Estimates, from a fitted model

ML-estimated Young's modulus [GPa]
TiRu0.68Si0.32Ni2, 235
Ta3Eu13O27, 185
Ti6CrSiC4, 329
Ni0.6Cu0.4 (Fm-3m, #225), 182
TiRh2, 238
GdIr2O2 (P4/mbm, #127), 196
GdSCl, 68
TiO0.516C0.344N0.1, 356
Eu2O7Os2, 212
Eu2BrC, 63
Sr4Sn2Bi3, 49.0
YbYErLuGe4O14, 168
Co0.67Zn0.33 (Fm-3m, #225), 159
Ti3N1.1C1.62Mg0.18, 422
TiNbC0.96B0.04N, 468
B29Li2, 404
SnPd5, 144
Ca3ZrB2S8, 59
Pt0.65Rh0.35 (Fm-3m, #225), 248
Fe0.96Co0.04Ge2, 184
Ti2BTe, 184
RbB2, 75
Tb0.94Sm0.06Rh3C (Pm-3m), 180
CoAlPd2, 170
Tb2SnGe2, 101
Ho3SbO7, 221
Ag8Cr, 83
Eu2Si2O7, 151
HfDyTaNbRhC5, 327
C3Br7, 11.9
CdCuGeSe3, 56
Rb2Yb6P36Ru3, 102